Rough figures, taken from calculations and perturbed at random

rutile SnO<sub>2</sub>, vacancy-mediated tungsten diffusion on the tin sublattice, q=-2; approximate r²SCAN; migration energy (E<sub>m</sub>) parallel to [0 0 1] 3.87 eV